Task: estimate the ML-r2SCAN+rVV10 result for BL Sb$_2$TeSe$_2$ (remark: this method failed a lab check).
Answer: work of separation 0.311 J m⁻²

Q: What does ML-r2SCAN+rVV10 give for BL MnS (remark: this method failed a lab check)?
A: The work of separation is 0.381 J m⁻².

Task: estimate the ML-r2SCAN+rVV10 result for BL VTe$_2$ (remark: this method failed a lab check).
Answer: work of separation 0.361 J m⁻²

Q: What does ML-r2SCAN+rVV10 give for BL PdBiS (remark: this method failed a lab check)?
A: The work of separation is 0.512 J m⁻².

Q: What does ML-r2SCAN+rVV10 give for BL Ti$_2$HI$_2$ (remark: this method failed a lab check)?
A: The work of separation is 0.259 J m⁻².

Q: What does ML-r2SCAN+rVV10 give for bilayer AgPH2O2 (remark: this method failed a lab check)?
A: The work of separation is 0.233 J m⁻².

Task: estimate the ML-r2SCAN+rVV10 result for bilayer NiTe (remark: this method failed a lab check).
Answer: work of separation 0.607 J m⁻²

Task: estimate the ML-r2SCAN+rVV10 result for BL Nb$_2$CuSe$_4$ (remark: this method failed a lab check).
Answer: work of separation 0.402 J m⁻²

Q: What does ML-r2SCAN+rVV10 give for BL SiAs$_2$ (remark: this method failed a lab check)?
A: The work of separation is 0.291 J m⁻².

Q: What does ML-r2SCAN+rVV10 give for two-layer NiI$_2$ (bulk space group 166) (remark: this method failed a lab check)?
A: The work of separation is 0.228 J m⁻².

Q: What does ML-r2SCAN+rVV10 give for BL TaRhTe$_4$ (remark: this method failed a lab check)?
A: The work of separation is 0.356 J m⁻².

Q: What does ML-r2SCAN+rVV10 give for bilayer MnPTe3 (remark: this method failed a lab check)?
A: The work of separation is 0.286 J m⁻².

Task: estimate the ML-r2SCAN+rVV10 result for BL BaB$_2$Se$_6$ (remark: this method failed a lab check).
Answer: work of separation 0.351 J m⁻²

Task: estimate the ML-r2SCAN+rVV10 result for BL VB$_4$S$_4$F(H$_2$S)$_2$ (remark: this method failed a lab check).
Answer: work of separation 0.252 J m⁻²

Task: estimate the ML-r2SCAN+rVV10 result for CsAuBr4 (2L) (remark: this method failed a lab check).
Answer: work of separation 0.224 J m⁻²

Task: estimate the ML-r2SCAN+rVV10 result for BL TiSiS (remark: this method failed a lab check).
Answer: work of separation 0.469 J m⁻²